KAs4O6Br (space group P6/mmm), at 300 K | ML-r2SCAN+rVV10 | k_L (no isotope scattering): 3.7 W/m·K
amorphous Zn37Ga36W27 oxide | ML-r2SCAN (remark: a learned potential made the glass) | static dielectric constant: 11.0
PdTe2/1L HfSe2 contact | ML-r2SCAN+rVV10 with HSE06 band edges (remark: this method failed a lab check) | electron injection barrier: 0.27 eV
NiAs2 on an AlN(10-10) substrate | ML-r2SCAN | specific interfacial energy: 2.36 J m⁻²
HgZnSi2As4 (space group No. 82), interstitial H atom (H_i) | an ML model of the study of a defect (r2SCAN, against HSE06's band edges) (remark: further charges may be stable) | formation energy of the defect with the Fermi level at mid-gap, under growth conditions that favour it: 1.62 eV
R-3c Zr3O(0001) on R-3 Y6WO12(10-11) | ML-r2SCAN+rVV10 with HSE06 band edges (remark: this method failed a lab check) | electron injection barrier: 0.28 eV
AgIrF7 (space group No. 62) | ML-r2SCAN | hole mass: 3.7 m0
NdMoSe4Br (space group No. 2), S-on-Br substitution (S_Br) | ML-HSE06 (remark: further charges may be stable; 4f levels left out) | E(1+/0) - E_VBM: 0.44 eV